formula; space group; functional; elastic constant (C12) [GPa]
Ca2Mn3Cu2Ir2W3; Cm; ML-r2SCAN; 77
tetragonal Zr5Mg2; #139; ML-r2SCAN; 30
Cr6FeNi4B7; P6322; ML-r2SCAN; 132
monoclinic Hf2V5O12; #13; ML-r2SCAN+U; 150
C15H17CuN2O2S; P-1; ML-r2SCAN+rVV10; 10
monoclinic RbAg(NO3)2; #12; ML-r2SCAN; 20
tetragonal Sc2Rh4GaAl; #123; ML-r2SCAN; 117
BaYNbAl3Ga2Pd4; P-3m1; ML-r2SCAN; 79
trigonal GdDyMg2Ta2; #156; ML-r2SCAN; 45
MnH2CPO6; C2/m; ML-r2SCAN+U and HSE06; 37
tetragonal AuVO4; #85; ML-r2SCAN; 17
BaZnGa4O8; P-31m; ML-r2SCAN; 108
monoclinic Ca3HfTi2N6; #12; ML-r2SCAN; 91
rhombohedral Sc2Co2Al; #166; ML-r2SCAN; 78
cubic Sc4AuU12; #229; ML-r2SCAN; 50
hexagonal Ca2Ir3Hg; #194; ML-r2SCAN; 108